Calculated results with some random noise added

[approximate DFT (r2SCAN)] HfO2 (P21/c), Ca migration by the interstitial mechanism, monoclinic, charge +2: migration energy barrier E_m parallel to the (1̄ 0 2) plane = 1.95 eV
[approximate DFT (r2SCAN)] BAs (F-43m), O migration by the interstitial mechanism, zinc-blende, charge 0: 3D migration energy barrier E_m = 1.94 eV
[approximate hybrid DFT (HSE06)] cadmium(II) telluride, Oᵢ diffusion, charge state 0: 3D migration energy barrier E_m = 1 eV
[approximate DFT (r2SCAN)] aluminum(III) oxide (No. 12), Mnᵢ diffusion, θ-phase, charge state +2, unpaired electrons: 5: migration barrier E_m in the [0 1 0] direction = 0.45 eV